{"compound": "monoclinic SnCuPdS₅", "space_group": "P2₁", "method": "ML-r2SCAN+rVV10", "estimated band gap [eV]": 0.00}
{"compound": "LiAlPdSb", "space_group": "F-43m", "method": "ML-DFT (PBEsol)", "estimated band gap [eV]": 0.00}
{"compound": "tetragonal CaMg₆NiO₈", "space_group": "P4/mmm", "method": "ML-r2SCAN+U", "estimated band gap [eV]": 3.67}
{"compound": "Ba2Mn3(SeO3)6", "space_group": "P21/c", "method": "ML-r2SCAN meta-GGA", "estimated band gap [eV]": 1.64}
{"compound": "CaTa6Sn4", "space_group": "R-3m", "method": "ML-r2SCAN meta-GGA", "estimated band gap [eV]": 0.00}
{"compound": "monoclinic K₄V₆AgPS₁₆", "space_group": "P2₁/m", "method": "ML-TASK", "estimated band gap [eV]": 0.83}
{"compound": "triclinic Y₂PdRu₂RhS₁₀", "space_group": "P1̄", "method": "ML-r2SCAN meta-GGA", "estimated band gap [eV]": 0.00}
{"compound": "orthorhombic rhodium disulphide (RhS₂)", "space_group": "Pnnm", "method": "ML-r2SCAN meta-GGA", "estimated band gap [eV]": 0.00}